Machine-learning estimates, not calculations

With surrogate r2SCAN+rVV10, we obtain for a film of CuPN2(101) on cubic copper(I) iodide (110) a separation work of 0.87 J m-2. With surrogate r2SCAN+rVV10, we obtain for Pm-3m YbIn(100) on Pnma MoO3(100) (remark: this method failed a lab check: work of separation) a separation work of 3.96 J m-2. With surrogate r2SCAN+rVV10, we obtain for a film of platinum(100) on cubic zinc sulfide (110) (remark: this method failed a lab check: work of separation) a separation work of 1.94 J m-2. With surrogate r2SCAN+rVV10, we obtain for a film of indium bismuthide (102) on NbPd3(101) a separation work of 2.75 J m-2. Calculations on a film of Ti5Se4(100) on cubic copper(I) iodide (110) with surrogate r2SCAN+rVV10 (remark: this method failed a lab check: work of separation) yield a separation work of 0.3 J m-2. Calculations on a film of indium fluoride (0001) on TlAgTe(001) with surrogate r2SCAN+rVV10 yield a separation work of 0.48 J m-2. With surrogate r2SCAN+rVV10, we obtain for Fd-3m LaRu2(110) on P63/mmc WS2(0001) (remark: this method failed a lab check: work of separation) a separation work of 1.45 J m-2. Calculations on a film of Pd3Sn(100) on Ti2AlC(0001) with surrogate r2SCAN+rVV10 yield a separation work of 4.8 J m-2. Calculations on a film of fcc cobalt(111) on Ba3As2O8(0001) with surrogate r2SCAN+rVV10 (remark: this method failed a lab check: work of separation) yield a separation work of 0.41 J m-2. Calculations on a film of bcc tungsten(111) on scandium oxysulfide (0001) with surrogate r2SCAN+rVV10 (remark: this method failed a lab check: work of separation) yield a separation work of 1.47 J m-2. Calculations on a film of titanium diselenide (0001) on palladium(100) with surrogate r2SCAN+rVV10 yield a separation work of 1.67 J m-2. With surrogate r2SCAN+rVV10, we obtain for rhodium(001) deposited on orthorhombic perovskite-type strontium stannate (001) (remark: this method failed a lab check: a work of adhesion's change between two substrates) an ideal work of separation (W_sep) of 2.34 J m-2. Calculations on a film of platinum digermanide (010) on potassium manganese fluoride (111) with surrogate r2SCAN+rVV10 (remark: this method failed a lab check: work of separation) yield a separation work of 0.85 J m-2. Calculations on a film of Pm(0001) on tantalum pentoxide (100) with surrogate r2SCAN+rVV10 (remark: this method failed a lab check: work of separation) yield a separation work of 1.91 J m-2. With surrogate r2SCAN+rVV10, we obtain for a film of silver pertechnetate (001) on magnesium dititanate (110) a separation work of 0.68 J m-2. With surrogate r2SCAN+rVV10, we obtain for a film of bcc tungsten(100) on SrTl(111) a separation work of 2.42 J m-2. With surrogate r2SCAN+rVV10, we obtain for a film of Fe3Al2Si4(010) on scandium monosilicide (010) a separation work of 2.71 J m-2. Calculations on a film of V3Sn(110) on Gd2BiO2(101) with surrogate r2SCAN+rVV10 yield a separation work of 3.05 J m-2. With surrogate r2SCAN+rVV10, we obtain for a film of titanium dioxide (100) [P42/mnm] on RuAl2(111) a separation work of 1.62 J m-2. With surrogate r2SCAN+rVV10, we obtain for titanium(0001) deposited on rutile-type ruthenium dioxide (110) (remark: this method has passed no lab check, and failed one on pairs that react) an ideal work of separation (W_sep) of 7.17 J m-2. Calculations on a film of LaZn5(11-21) on LiRhO2(10-14) with surrogate r2SCAN+rVV10 (remark: this method failed a lab check: work of separation) yield a separation work of 2.34 J m-2. With surrogate r2SCAN+rVV10, we obtain for a film of Ni3Sn4(001) on praseodymium oxyselenide (0001) (remark: this method failed a lab check: work of separation) a separation work of 0.94 J m-2. With surrogate r2SCAN+rVV10, we obtain for a film of actinium dihydride (111) on copper(110) a separation work of 2.17 J m-2. With surrogate r2SCAN+rVV10, we obtain for a film of niobium digermanide (10-10) on aluminum(110) a separation work of 3.13 J m-2. Calculations on Pm-3m TiRu(111) on P41212 TeO2(110) with surrogate r2SCAN+rVV10 (remark: this method failed a lab check: work of separation) yield a separation work of 4.39 J m-2. Calculations on a film of silver(100) on Sc5Ge3(10-10) with surrogate r2SCAN+rVV10 yield a separation work of 2.3 J m-2. With surrogate r2SCAN+rVV10, we obtain for a film of ZrRu(110) on hafnium carbide (100) a separation work of 2.96 J m-2. With surrogate r2SCAN+rVV10, we obtain for a film of dysprosium dihydride (111) on HoTl(100) a separation work of 1.72 J m-2. Calculations on a film of rhombohedral copper aluminum oxide (01-12) on xenon tetrafluoride (10-2) with surrogate r2SCAN+rVV10 yield a separation work of 1.47 J m-2. Calculations on a film of TbZn(100) on Cu3Au(100) with surrogate r2SCAN+rVV10 yield a separation work of 3.16 J m-2. Calculations on a film of lanthanum nitride (100) on copper antimony disulfide (001) with surrogate r2SCAN+rVV10 yield a separation work of 1.12 J m-2. Calculations on Pmmn Cu3Al(021) on P63/mmc Zr(10-10) with surrogate r2SCAN+rVV10 yield a separation work of 3.32 J m-2.